Predictions of a model fitted to DFT for real and hypothetical materials (not first-principles results)

ML-HSE06 run on amorphous Al48Si45Sr7 oxynitride with 18% N (remark: a learned potential made the glass) finished: estimated energy gap including band tails = 4.55 eV
ML-r2SCAN run on F3K2Tl in C2/m finished: G-modulus = 12.6 GPa
ML-r²SCAN+rVV10 with HSE06 band edges run on ruthenium(0001) on a titanium dioxide (110) (rutile type) substrate finished: Schottky barrier to the conduction band = 0.52 eV
ML-r²SCAN+rVV10 with HSE06 band edges run on Ga2MgS2Te2 in R-3m, F replacing S (FS), growth conditions most conducive to defect formation (remark: further charges may be stable) finished: midgap formation energy = 1.42 eV
ML-r²SCAN+rVV10 run on hafnium diselenide monolayer on a zinc(0001) electrode finished: unrelaxed interfacial cleavage energy = 0.49 J/m2
ML-r²SCAN+rVV10 with HSE06 band edges run on Pmmn RuB2(001) on I41/amd YVO4(100) (remark: this method failed a lab check) finished: Schottky barrier to the conduction band = 0.42 eV
ML-r2SCAN run on Au2In4La5Pt4Zn13 in P4/mmm finished: G-modulus = 30.9 GPa
ML-r²SCAN and HSE06 run on BaNbO6SrY in P-1 finished: total (electronic + ionic) dielectric constant = 36.0
ML-r²SCAN+D3 run on amorphous Ge44Se28Sb15S13 (remark: a learned potential made the glass) finished: estimated gap without tail states = 1.25 eV
ML-PBEsol run on CMo2(130) slab in Cmcm finished: γ_surf = 2.67 J/m2
ML-r2SCAN run on Sr12Zr4Co2Cu5Pd9 in Pmm2 finished: compression modulus = 46.8 GPa
ML-r²SCAN+rVV10 run on Fd-3m ZrMo2(110) on Pmmn Cu3Sn(100) (remark: this method failed a lab check) finished: work of separation (WoS) = 3.55 J/m2
ML-r²SCAN+rVV10 with HSE06 band edges run on AlAs8In7 in F-43m, Al-on-In antisite defect (AlIn), growth conditions most conducive to defect formation (remark: further charges may be stable) finished: midgap formation energy = -0.05 eV
ML-r2SCAN run on Ba3Sn/amorphous hafnium oxide interface (remark: a learned potential made the glass; this method failed a lab check) finished: effective work function (EWF) = 3.22 eV
ML-r²SCAN with HSE06 band edges run on gallium arsenide (001) covered by YNi3 (remark: this method failed a lab check) finished: Schottky barrier to the conduction band = 0.30 eV
ML-r²SCAN+rVV10 with HSE06 band edges run on bcc molybdenum(110)/cubic lithium antimonide (110) (remark: this method failed a lab check) finished: Schottky barrier to the conduction band = 0.18 eV